AgIn2AsP4 (space group I-42m) by an ML model of an optimally tuned hybrid with spin-orbit coupling → estimated band gap 1.14 eV
Ag4Bi2Se5 (space group Pnna), (001) surface by ML-r²SCAN → surface energy 0.29 J/m²
BaIr3Si2(011) surface (space group Imma) by ML-r²SCAN → work function 2.74 eV
a-Hf0.9Si0.1O2/4H-SiC heterojunction by ML-r2SCAN with hybrid band edges (remark: a learned potential made the glass; this method failed a lab check) → electron barrier 1.08 eV
BiOBr monolayer contacted by CoSi2(110) by ML-r2SCAN+rVV10 with HSE06 band edges (remark: this method failed a lab check) → electron barrier -0.16 eV
K4TlY3O8 (space group R-3m) by ML-GW (G0W0@r2SCAN) → estimated band gap 3.71 eV
Ca2Ge(100)/YSF(10-10) heterojunction, coincidence cell 2 by ML-r2SCAN+rVV10 with HSE06 band edges → valence offset (film less substrate) 3.42 eV
ordered MgSe0.25Te0.75 (space group Pm-3m) by ML-r2SCAN+rVV10 → bulk modulus 56 GPa
Hf2SiSn9O15 (space group C2) by ML-r2SCAN+rVV10 → estimated band gap 1.78 eV
Rb3Bi2Br9 (space group P2_1/c) by ML-HSE06 → estimated band gap 3.47 eV
CaMg3Al2Te7 (space group P1) by ML-r²SCAN (remark: without LO-TO splitting) → highest zone-center phonon 335 cm⁻¹
Zn4MnS4Se (space group I-4) by ML-HSE06 → electronic permittivity 5.29